Estimates, from a fitted model

ML-estimated bandgap [eV]
Na$_{0.08}$K$_{0.92}$AsSe$_2$ | 1.88
RbTb$_{0.9}$Dy$_{0.1}$Se$_2$ | 2.92
Zn$_{2.38}$Cd$_{0.62}$P$_2$ | 1.15
Mg$_{0.05}$Al$_{1.95}$O$_3$ | 8.48
Rb$_2$SnBr$_{5.6}$I$_{0.4}$ | 2.39
hexagonal Mo$_{0.85}$W$_{0.15}$S$_{0.62}$Se$_{1.38}$ (space group P6$_3$/mmc, no. 194) | 1.67
ZnAsSe | 1.42
NaSrAu$_3$S$_6$ | 1.60
Tl$_4$Hg$_3$Sb$_2$As$_{7.6}$Ge$_{0.4}$S$_{20}$ | 1.89
GaNaGe$_3$S$_8$ | 3.12
BaSr$_{1.8}$Ca$_{0.2}$As$_2$ | 1.42
TlGdSe2 | 1.61
TaHO$_2$ | 3.38
B$_2$C$_{12}$Co$_3$In$_6$N$_{14}$ | 3.27
LiLa2GaSe5 | 1.99
SrH$_{24}$Br$_2$O$_{12}$ | 5.80
GeK2S4Zn | 3.44
Na$_2$CuSnS$_4$ | 1.83
SnHg$_3$S$_2$I$_6$ | 2.01
Cu$_{0.05}$Mg$_{1.95}$Pr$_3$Sb$_3$O$_{14}$ | 3.70
Ce$_2$Al$_2$In$_2$TeS$_8$ | 2.20
ZnN$_2$O$_6$ | 4.50
ScGd$_3$S$_6$ | 1.71
Co$_{0.92}$Zn$_{0.08}$Sb$_2$O$_6$ | 1.95